These calculated values have been blurred a little, so none is exact

| compound | system | theory | transition level above valence band (-2/-3) [eV] |
|---|---|---|---|
| monoclinic HfO2 | single Al atom replacing Hf in the first coordination shell of Ti substituting for Hf | approximate HSE06 | 5.38 |